{"formula": "SmSeCl", "sg": "R-3m", "xc": "ML-HSE", "clamped-ion dielectric permittivity ε(∞)": 4.5}
{"formula": "CaLa₂O₂", "sg": "I4/mmm", "case": "(001) surface", "xc": "ML-r²SCAN", "r²SCAN adsorption energy of H [eV]": -0.9}